Estimates for ideal, clean interfaces

the Pt3Sn(111)/Ti2N(101) interface was studied in ML-estimated r2SCAN+rVV10 (remark: this method has passed no lab check, and failed one on pairs that react), where its ideal work of separation equals 3.69 J/m2.